Machine-learning estimates, not calculations

formula & theory & remark & result \\
\hline
Pm-3m FeRh(110) on P3121 IrGe4(10-11) & ML-estimated r2SCAN+rVV10 & - & work per unit area to separate the interface into two free surfaces 2.81 J/m2 \\
CuAu₃ (111)/Al (100) junction & ML-estimated r2SCAN+rVV10 & - & work per unit area to separate the interface into two free surfaces 2.68 J/m2 \\
CsBr (110)/AgGaS₂ (101) junction & ML-estimated r2SCAN+rVV10 & - & work per unit area to separate the interface into two free surfaces 0.39 J/m2 \\
NaTaO₃ (001)/Ag (111) interface & ML-estimated r2SCAN+rVV10 & this method failed a lab check: a work of adhesion's change between two substrates & reversible work per unit area to separate the interface into two free surfaces 0.63 J/m2 \\